Estimates, from a fitted model

# ML-estimated highest zone-centre phonon frequency [cm⁻¹]; ML-estimated elastic modulus [GPa]; ML-estimated bulk modulus [gigapascals]; ML-estimated total thermal conductivity [W/(m K)]
LaCo<sub>1.95</sub>Ni<sub>0.05</sub>P<sub>2</sub> is 353, 164, 112, 12.7
CrMoPO7 is 1204, 97, 63, 3.22
Bi<sub>0.31</sub>P<sub>1.69</sub>Se<sub>3</sub> is 500, 30.5, 23.0, 1.13
CaAl<sub>6</sub> is 363, 79, 66, 47.3
Ca4LuB3O10 is 1334, 120, 105, 2.57
Zn<sub>3</sub>SbP<sub>2</sub>RuS<sub>12</sub> is 589, 44.7, 32.8, 1.44
MoIrO<sub>4</sub> is 788, 234, 251, 9.6
NdCo2Sn2 is 251, 130, 96, 20.7
NaSnSO<sub>4</sub>F is 1076, 38.4, 28.0, 1.91
silver(I) phosphide is 259, 71, 81, 26.3
Ca(BrO<sub>3</sub>)<sub>2</sub> is 842, 44.0, 30.0, 1.96
SeCNH is 4074, 13.5, 9.8, 2.91
K2FeCuF7 is 577, 65, 49.9, 2.01
Co2O3 is 675, 295, 236, 17.2
La5Sn2.97Pt0.03Cl is 200, 70, 57, 0.91
Bi2In2Ni4O15Sb2 is 712, 178, 158, 2.74
CeNi<sub>6</sub>Si<sub>4</sub> is 435, 209, 156, 9.9
Dy<sub>2</sub>MnCuO<sub>6</sub> is 649, 187, 174, 2.35
Cs4CdP2 is 339, 16.4, 15.1, 0.67
NaBi(PS<sub>3</sub>)<sub>2</sub> is 566, 34.0, 26.3, 0.92
Sr2Si2NiO7 is 1033, 120, 105, 2.69
Mg<sub>0.4</sub>Sr<sub>0.6</sub>ZrTa<sub>2</sub>O<sub>8</sub> is 898, 182, 157, 1.86
LuBr3 is 209, 24.0, 17.7, 1.48
Ge<sub>0.4</sub>Sn<sub>0.4</sub>In<sub>0.14</sub>Tl<sub>0.06</sub>Si (Fm-3m, No. 225) is 405, 86, 70, 14.1
GePdO<sub>3</sub> is 784, 85, 59, 15.5
CaZnO<sub>2</sub> is 602, 152, 115, 4.69
La<sub>3</sub>SnBr<sub>3</sub> (I4<sub>1</sub>32, No. 214) is 173, 51, 39.2, 1.59
SN<sub>2</sub> is 1767, 14.0, 8.9, 6.7
MgBa<sub>2</sub>Se<sub>3</sub> is 246, 56, 41.5, 1.22
As<sub>2</sub>HgLi<sub>4</sub> is 373, 61, 38.8, 1.97
V3O4 is 625, 215, 187, 6.7
Ag2C6LiN6Y is 2172, 21.5, 30.7, 1.47